# Surrogate-model predictions (not first-principles results)

Crystal & Functional & Result \\
\hline
Fm-3m Rb2O(111) on Imma Zn2SnO4(010) [spinel (110)] & ML-r2SCAN+rVV10 with HSE06 band edges & barrier height for holes going from Rb$_{2}$O to Zn$_{2}$SnO$_{4}$ 1.45 eV \\
Sr$_{2}$TiO$_{4}$ (001)/tetragonal BaTiO$_{3}$ (100) stack & ML-r2SCAN+rVV10 with HSE06 band edges & barrier height for holes going from Sr$_{2}$TiO$_{4}$ to BaTiO$_{3}$ -0.33 eV \\
GeS (001)/MoSe$_{2}$ (0001) stack, lattice match 2 & ML-r2SCAN+rVV10 with HSE06 band edges & barrier height for holes going from GeS to MoSe$_{2}$ 0.18 eV \\
Sc$_{2}$S$_{3}$ (001)/hexagonal ZnS (10$\bar{1}$0) stack & ML-r2SCAN+rVV10 with HSE06 band edges & barrier height for holes going from Sc$_{2}$S$_{3}$ to ZnS 0.24 eV \\
Cmcm BaPdS2(110) on P63/mmc MoTe2(0001), fit 2 & ML-r2SCAN+rVV10 with HSE06 band edges & barrier height for holes going from BaPdS$_{2}$ to MoTe$_{2}$ 0.35 eV \\
tetragonal HfO$_{2}$ (001)/SrWO$_{4}$ (101) stack & ML-r2SCAN+rVV10 with HSE06 band edges & barrier height for holes going from HfO$_{2}$ to SrWO$_{4}$ -0.40 eV \\
Fd-3m Ge(100) on Pm-3m K3OI(110) & ML-r2SCAN+rVV10 with HSE06 band edges & barrier height for holes going from Ge to K$_{3}$OI 1.11 eV \\
Tl$_{2}$O (0001)/BaAgSb (0001) stack & ML-r2SCAN+rVV10 with HSE06 band edges & barrier height for holes going from Tl$_{2}$O to BaAgSb -1.63 eV \\